Estimates for ideal, clean interfaces

At the ML-estimated r2SCAN+rVV10 level, Zn (0001) on LaGaO3 (100) (remark: this method failed a lab check: a work of adhesion's change between two substrates) shows an interfacial work of separation of 0.82 J/m².

According to ML-estimated r2SCAN+rVV10, the NdGa2 (0001) (P6/mmm)/AgAlTe2 (110) (I-42d) interface (remark: this method failed a lab check: work of separation) has an interfacial work of separation of 1.72 J/m².

According to ML-estimated r2SCAN+rVV10, the PtSi (100) (Pnma)/SrMg (110) (Pm-3m) interface has an interfacial work of separation of 2.59 J/m².

At the ML-estimated r2SCAN+rVV10 level, the IrGe (101) (Pnma)/MgB4 (100) (Pnma) interface (remark: this method failed a lab check: work of separation) shows an interfacial work of separation of 2.18 J/m².